Surrogate-model predictions

diamond-cubic silicon, V_Si-mediated Na_Si diffusion, 1- charge state by ML-predicted DFT-r2SCAN → migration barrier 2.14 eV
IGZO (InGaZnO4) (P2/m), S–Na defect pair (S_O–Na_In), chemically ordered alloy by surrogate DFT-HSE06 → binding energy Eb for Fermi energy at the valence band edge (energy cost of separating the pair) 3.96 eV
HZO (HfZrO4) (Pc), W–Ta defect pair (W_Hf–Ta_Zr), chemically ordered alloy by ML-predicted DFT-HSE06 (remark: shallow levels aren't counted) → (-/2-) charge transition level above the VBM 4.9 eV
zinc-blende indium phosphide, Ru_i migration, 4+ charge state by estimated DFT-HSE06 → migration barrier 1.91 eV
beta-gallium(III) oxide (C2/m), vacancy–Mo defect pair (V_Ga–Mo_Ga) by surrogate DFT-HSE06 (remark: shallow levels aren't counted) → (+/0) charge transition level above the VBM 1.22 eV
α-Al2O3 (R-3c), Ge on Al's site next to interstitial Cu by ML-predicted DFT-HSE06 (remark: shallow levels aren't counted) → (3+/2+) charge transition level below the CBM 5.95 eV
ferroelectric orthorhombic hafnia, Be–B defect pair (Be_Hf–B_Hf) by estimated DFT-HSE06 → binding energy Eb for neutral defects (energy cost of separating the pair) 1.52 eV
α-quartz germania, V_O-mediated Te_O diffusion, 2+ charge state by ML-predicted DFT-r2SCAN → migration barrier 3.12 eV
2H-molybdenum disulphide, Sc–P defect pair (Sc_Mo–P_Mo) by estimated DFT-HSE06 (remark: shallow levels aren't counted) → (2-/3-) charge transition level below the CBM 0.29 eV
wurtzite AlN (P63mc), Be on Al's site next to Ta on Al's site by ML-DFT-HSE06 → binding energy Eb for Be_Al′ + Ta_Al•• ⇌ (Be_Al-Ta_Al)• (energy cost of separating the pair) 1.23 eV
4H-silicon carbide, Zr_i migration, 2+ charge state by ML-estimated DFT-r2SCAN → migration barrier 2.52 eV
hexagonal La2O3 (P-3m1), S on O's site next to Sn on La's site by estimated DFT-HSE06 (remark: shallow levels aren't counted) → (3+/+) charge transition level above the VBM 1.83 eV
zinc-blende gallium arsenide, Cl–Be defect pair (Cl_i–Be_Ga) by surrogate DFT-HSE06 → binding energy Eb for Be_Ga′ + Cl_i′ ⇌ (Be_Ga-Cl_i)′′ (energy cost of separating the pair) 0 eV
zinc-blende aluminum arsenide (F-43m), Ge–Fe defect pair (Ge_Al–Fe_Al) by ML-predicted DFT-HSE06 → binding energy Eb for Fe_Al× + Ge_Al• ⇌ (Fe_Al-Ge_Al)• (energy cost of separating the pair) 0.05 eV
garnet YAG, Br_i migration, 1+ charge state by estimated DFT-r2SCAN → migration barrier 0.72 eV
wurtzite gallium nitride, Y–Ba defect pair (Y_Ga–Ba_Ga) by ML-DFT-HSE06 → binding energy Eb for Fermi energy at mid-gap (energy cost of separating the pair) 0.04 eV